Ba₈BrSb₅ [I4̄]
functional: ML-r2SCAN+rVV10 shifted to the HSE06 gap
static refractive index n(0): 3.0

Cd₃CsO₄Rb [Cm]
functional: ML-r2SCAN shifted to the HSE06 gap
static refractive index n(0): 2.0

C10H8CdCl2I2N2 [P21/c]
functional: ML-r2SCAN+rVV10 shifted to the HSE06 gap
static refractive index n(0): 1.9

Cr₈MnS₁₆Zn₃ [R3m]
functional: ML-r2SCAN shifted to the HSE06 gap
static refractive index n(0): 2.8

BiGeO₅Sc [R3]
functional: ML-r2SCAN shifted to the HSE06 gap
static refractive index n(0): 2.1

LiNa₃O₆Ti₂ [C2/m]
functional: ML-r2SCAN shifted to the HSE06 gap
static refractive index n(0): 2.0

As₂HfRb₂S₆ [P3̄]
functional: ML-r2SCAN+rVV10 shifted to the HSE06 gap
static refractive index n(0): 2.4

FrNa2BSe3 [P2/c]
functional: ML-r2SCAN+rVV10 shifted to the HSE06 gap
static refractive index n(0): 2.0

BaNa₂SnTe₄ [I4̄2m]
functional: ML-r2SCAN+rVV10 shifted to the HSE06 gap
static refractive index n(0): 2.6

Cd₄La₈MoO₂₄S₃ [P2₁2₁2₁]
functional: ML-r2SCAN+U shifted to the HSE06 gap
static refractive index n(0): 2.0

AlCl₆Ir [C2]
functional: ML-r2SCAN+rVV10 shifted to the HSE06 gap
static refractive index n(0): 2.0

CaS₇Ti₂Zr [C2]
functional: ML-r2SCAN shifted to the HSE06 gap
static refractive index n(0): 2.8

Cs2ZnF4 [I4/mmm]
functional: ML-r2SCAN shifted to the HSE06 gap
static refractive index n(0): 1.54

Ba₂GeSn₂Te₆ [Pnma]
functional: ML-r2SCAN+rVV10 shifted to the HSE06 gap
static refractive index n(0): 3.4

F₆Fr₂RbY [Fm3̄m]
functional: ML-r2SCAN shifted to the HSE06 gap with spin–orbit coupling
static refractive index n(0): 1.51

RbBiCl14 [P1]
functional: ML-r2SCAN+rVV10 shifted to the HSE06 gap
static refractive index n(0): 1.9

Nb₆O₁₈PtSr [P6̄]
functional: ML-r2SCAN shifted to the HSE06 gap
static refractive index n(0): 2.3

NO₄₄Sc₂₁V₇ [Cmc2₁]
functional: ML-r2SCAN+U shifted to the HSE06 gap
static refractive index n(0): 2.1

CsFe(SO4)2 [P-3]
functional: ML-r2SCAN shifted to the HSE06 gap
static refractive index n(0): 1.7

Ca2SnTe4 [Ama2]
functional: ML-r2SCAN+rVV10 shifted to the HSE06 gap
static refractive index n(0): 2.9

Fe₂NiO₁₈OsPu₂V₃ [P4₂nm]
functional: ML-r2SCAN+U shifted to the HSE06 gap
static refractive index n(0): 2.6

Cr2Ta4O13 [P21/c]
functional: ML-r2SCAN+U shifted to the HSE06 gap
static refractive index n(0): 2.2

C₁₈H₂₀N₆O₁₀ [C2]
functional: ML-r2SCAN+rVV10 shifted to the HSE06 gap
static refractive index n(0): 1.8

Cl₆K₂LiTi [C2/m]
functional: ML-r2SCAN+U+rVV10 shifted to the HSE06 gap
static refractive index n(0): 1.7